Estimates, from a fitted model

Each compound, then its ML-estimated refraction index
F3KSr is 1.38
SrPHO4 is 1.61
Li2Ni2S3O12 is 1.64
HgHSF is 2.01
Cd10Ce3GeP11 is 3.75
BaF16H16N4Sn3 is 1.47
Br5KTi is 2.03
AgAlO4Ti is 2.07
O9Pr4Sr3 is 2.03
Fe5H2Na3O10 is 2.11
DySe3Yb is 2.84
CrCsO6Si2 is 1.75